Surrogate-model predictions

Task: estimate the surrogate r2SCAN result for Zn(i), q = +2 in Si3N4 in P63/m (β-phase).
Answer: long-range migration barrier 0.04 eV

Q: What does surrogate HSE06 give for Cu substituting Al and migrating via a Al vacancy with charge -5 in θ-Al2O3?
A: The long-range migration barrier is 2.2 eV.